Calculated results with some random noise added

Q: What does approximate hybrid DFT (HSE06) give for a phosphorus atom occupying a silicon lattice site neighboring a phosphorus atom occupying a silicon lattice site (P$_{Si}$–P$_{Si}$) in zinc-blende Si$_{0.5}$Ge$_{0.5}$ (ordered alloy phase) (remark: P_Si–P_Si can rearrange into a lower defect; P_Si(+1) can rearrange into a lower defect)?
A: The binding energy (positive if they attract) (P_Si(+1) + P_Si(+1) + e⁻ → P_Si–P_Si(+1)) is 0.01 eV.

Q: What does approximate hybrid DFT (HSE06) give for interstitial F next to interstitial H in InGaZnO4 [P2/m] (an ordered alloy) (remark: F_i–H_i(+2) is lower with its parts further apart; the host may rearrange around F_i–H_i(+2))?
A: The transition level above valence band (+2/+1) is 0.4 eV.

Task: estimate the approximate hybrid DFT (HSE06) result for H migration by the interstitial mechanism in MoS2 [P63/mmc] (bulk 2H, charge +1).
Answer: migration barrier (within the (0 0 1) plane) 0.2 eV

Task: estimate the approximate hybrid DFT (HSE06) result for Si on Ga's site next to a vacancy of Ga in zinc-blende GaAs [F-43m].
Answer: transition level above valence band (-1/-2) 0.59 eV

Q: What does approximate hybrid DFT (HSE06) give for Ca on Al's site next to Mg on Al's site in α-Al2O3 [R-3c]?
A: The binding energy (positive if they attract) (between neutral defects) is 0.86 eV.

Q: What does approximate hybrid DFT (HSE06) give for a gallium atom occupying a tin lattice site neighboring an aluminum atom occupying a tin lattice site (Ga$_{Sn}$–Al$_{Sn}$) in rutile SnO$_{2}$ [P4$_{2}$/mnm, #136]?
A: The binding energy (positive if they attract) (Al_Sn(0) + Ga_Sn(-1) → Al_Sn–Ga_Sn(-1)) is 0.22 eV.

Task: estimate the approximate hybrid DFT (HSE06) result for a magnesium atom occupying a boron lattice site neighboring a boron-on-nitrogen antisite defect (Mg$_{B}$–B$_{N}$) in h-BN (remark: B_N–Mg_B(+3) may not be converged).
Answer: transition level above valence band (+3/+2) 1.12 eV

Q: What does approximate hybrid DFT (HSE06) give for Al on Si's site next to B on Si's site in alpha-quartz SiO2 [P3221] (remark: the host may rearrange around Al_Si–B_Si(0))?
A: The binding energy (positive if they attract) (Al_Si(0) + B_Si(0) → Al_Si–B_Si(0)) is 1.21 eV.